Calculated results with some random noise added

cubic Sc2O3 (Ia-3), Mg on Sc's site
functional: approximate DFT-HSE06
remark: the host may rearrange around Mg_Sc(+1)
transition level above valence band (+1/0): 0.51 eV

alpha-quartz silicon(IV) oxide (P3221), Sn(Si)–S(O) center
functional: approximate DFT-HSE06
transition level above valence band (+1/0): 1.3 eV

monoclinic InGaZnO4 (indium gallium zinc oxide) (P2/m), H(i)–V(O) center, ordered arrangement of the alloy atoms
functional: approximate DFT-HSE06
remark: v_O–H_i(+3) may not be converged
binding energy (positive if they attract) (v_O(+2) + H_i(+1) → v_O–H_i(+3)): 0.06 eV

Y2O3 (Ia-3), Ag migration by the interstitial mechanism, bixbyite, charge +1
functional: approximate DFT-r2SCAN
migration barrier (in all three dimensions): 0.49 eV

C (Fd-3m), interstitial C next to interstitial C
functional: approximate DFT-HSE06
binding energy (positive if they attract) (C_i(0) + C_i(+1) → C_i–C_i(+1)): 6.18 eV

4H-carborundum (P63mc), P(Si)–Mg(Si) center
functional: approximate DFT-HSE06
transition level above valence band (+1/0): 0.57 eV

alpha-Al2O3 (R-3c), Hf on Al's site next to La on Al's site
functional: approximate DFT-HSE06
remark: Hf_Al–La_Al(+3) may not be converged
transition level above valence band (+3/+2): 0.07 eV

monoclinic ordered Hf0.5Zr0.5O2 (Pc), Y(Zr)–Ta(Hf) center, ordered arrangement of the alloy atoms
functional: approximate DFT-HSE06
remark: some electrons of Ta_Hf–Y_Zr(-5) may be the host's own; Ta_Hf–Y_Zr(-5) may not be converged; some electrons of Ta_Hf(-4) may be the host's own
binding energy (positive if they attract) (Ta_Hf(-4) + Y_Zr(-1) → Ta_Hf–Y_Zr(-5)): -0.17 eV

monoclinic hafnium(IV) oxide (P21/c), W(Hf)–Ca(Hf) center
functional: approximate DFT-HSE06
binding energy (positive if they attract) (Ca_Hf(-2) + W_Hf(+2) → Ca_Hf–W_Hf(0)): 1.31 eV

diamond cubic elemental silicon, Pt(Si)–As(Si) center
functional: approximate DFT-HSE06
binding energy (positive if they attract) (As_Si(+1) + Pt_Si(-1) → As_Si–Pt_Si(0)): 0.86 eV

α-gallium mononitride, V(N)–In(Ga) center
functional: approximate DFT-HSE06
transition level above valence band (+1/0): 3.04 eV

h-boron nitride (P63/mmc), Mg(B)–C(N) center
functional: approximate DFT-HSE06
binding energy (positive if they attract) (Fermi level at the valence band's top): 0.68 eV

m-zirconium(IV) oxide, Ti(Zr)–Ca(Zr) center
functional: approximate DFT-HSE06
binding energy (positive if they attract) (Fermi level at the conduction band's bottom): -0.61 eV

fcc elemental rhodium, vacancy-assisted diffusion of substitutional Nb on Rh sites
functional: approximate DFT-r2SCAN
migration barrier (in all three dimensions): 1.69 eV

orthorhombic Si2N2O (disilicon dinitride oxide) (Cmc21), P(Si)–F(O) center
functional: approximate DFT-HSE06
transition level above valence band (0/-2): 5.4 eV

wurtzite AlN (P63mc), Hf on Al's site next to Zn on Al's site
functional: approximate DFT-HSE06
remark: at or just beyond a band edge in HSE06
transition level above valence band (-1/-2): 6.1 eV

zinc-blende Si0.5Ge0.5, V(Ge)–As(Si) center, ordered arrangement of the alloy atoms
functional: approximate DFT-HSE06
remark: As_Si–v_Ge(0) can rearrange into a lower defect; v_Ge(0) can rearrange into a lower defect
binding energy (positive if they attract) (between neutral defects): 1.82 eV

bixbyite diindium trioxide, Zn(In)–Al(In) center
functional: approximate DFT-HSE06
binding energy (positive if they attract) (Fermi level at mid-gap): 0.12 eV

SrTiO3 (I4/mcm), Hf migration by the interstitial mechanism, tetragonal, charge +3, unpaired electrons: 1
functional: approximate DFT-HSE06
migration barrier (in all three dimensions): 2.64 eV

B4 zinc monoxide, V(O)–Ag(Zn) center
functional: approximate DFT-HSE06
transition level above valence band (+1/-1): 2.11 eV

rock-salt magnesium monoxide, H(i)–Al(Mg) center
functional: approximate DFT-HSE06
binding energy (positive if they attract) (Fermi level at mid-gap): -0.42 eV

wurtzite beryllium monoxide (P63mc), V(O)–Li(Be) center
functional: approximate DFT-HSE06
remark: Li_Be–v_O(-3) is lower with its parts further apart; some electrons of Li_Be–v_O(-4) may be the host's own; Li_Be–v_O(-4) has rearranged away from the named sites; Li_Be–v_O(-4) may not be converged
transition level above valence band (-3/-4): 9.34 eV

β-trisilicon tetranitride, migration of the S interstitial, q=0
functional: approximate DFT-r2SCAN
migration barrier (along [0 0 1]): 0.75 eV

zinc-blende cadmium(II) telluride, In(Cd)–In(Cd) center
functional: approximate DFT-HSE06
transition level below conduction band (+2/0): -0.19 eV